Machine-learning estimates, not calculations

monoclinic HfO2, F(O)–Cu(i) pair by ML-HSE06 (remark: shallow levels aren't counted) -> transition level below conduction band (+3/+2) 3.62 eV